Estimates, from a fitted model

# ML-estimated high-frequency dielectric constant; ML-estimated atomic volume [Å³]
Mg6Te5Se | 4.88 31.5
Cd3SeSb2S5 | 8.4 24.0
TlP | 14.6 26.1
Fm-3m Fe0.495Co0.495O | 5.4 10.26
TaMn2P12 | 17.8 14.99
YMoN3 | 7.4 13.83
LiClO3 | 2.49 12.67
Mg2Sn0.92Te0.08 | 16.0 25.8
Rb2YHgHSe3 | 5.00 28.6
Cmc21 Dy3AlS6 | 5.7 22.4
HoAsO3 | 4.09 13.71
Rb0.5K0.5H2N | 2.56 14.20
LaScBi2W2O12 | 5.4 13.47
Cmc21 ClF5 | 2.34 15.03
CaCd3Ti4O12 | 5.5 11.28
PtF2 | 3.77 13.64